Compound, Symmetry, System, Theory, Remark, Result
Al₀.₆₂La₀.₂Sc₀.₀₉Si₀.₀₉Ox glass, -, -, ML-HSE, a learned potential made the glass, estimated gap with tail states 5.41 eV
Y2MnB10, Pbam, -, ML-r²SCAN, -, formation energy -0.58 eV per atom
Li₂B₃ON₃, No. 6, -, ML-r²SCAN, -, electron effective mass 0.60 electron masses
TiS₂(0001) on CuGaSe₂(101), -, -, ML-r²SCAN+rVV10, this method failed a lab check, work of separation 0.34 J/m²
Ga₂BaSe₄, No. 70, -, ML-r²SCAN+rVV10, -, formation energy -1.27 eV per atom
Sc₂HgSi₂O₇F₂, No. 2, Si vacancy (VSi), ML-r²SCAN with HSE06 band edges, further charges may be stable, transition level above valence band (+1/0) 1.67 eV
a-Al₂Ti₂O₇ in contact with Ge, -, -, ML-r²SCAN with hybrid band edges, a learned potential made the glass; this method failed a lab check, electron barrier 1.59 eV
AuCu3 on diamond(001), -, -, ML-r²SCAN, -, interface energy 4.44 J/m²
Rb2Te3, Immm, -, ML-r²SCAN, without LO-TO splitting, highest zone-center phonon 158 cm⁻¹
SiSbPO₂F₈, No. 4, -, ML-HSE, -, estimated band gap 6.63 eV
Ta₀.₆₄P₀.₂Si₀.₁₆Ox glass, -, -, ML-r²SCAN+rVV10, a learned potential made the glass, Young's modulus 77 GPa
Pmc21 ScAlN2(100) [wurtzite (11-20)] on I-42d AgAlTe2(101), -, -, ML-r²SCAN+rVV10, this method failed a lab check, work of separation 1.08 J/m²
IrGaSe₃, No. 164, temperature: 300, ML-r²SCAN, -, mean lattice thermal conductivity with one isotope of each element at 300 K by the Boltzmann equation in r2SCAN 18.3 W/(m K)
Sb₂TeS₂, No. 62, "Sb vacancy migration, ion charge: 2, path: the easiest", ML-HSE06 on a learned potential's paths, -, migration barrier 0.68 eV
Pd₂₃Ba₆, No. 225, -, ML-r²SCAN, -, estimated band gap 0.00 eV
Mo₃P/3C-SiC(001), -, -, ML-r²SCAN, -, interface energy 1.99 J/m²